Estimates for ideal, clean interfaces

crystal, theory, remark, work of interfacial separation [J/m²]
R-3m LiPb(11-20) on Fm-3m LiF(100), ML-predicted r²SCAN+rVV10, this method failed a lab check: work of separation, 0.41
rhombohedral LiPb(10-11)/cubic SrMg(100), ML-predicted r²SCAN+rVV10, -, 1.36
Cmcm HfGe2(010) on I4/mmm Pt2Si(101), ML-predicted r²SCAN+rVV10, -, 3.15
hexagonal Os(0001)/cubic LaPd3(110), ML-predicted r²SCAN+rVV10, -, 3.71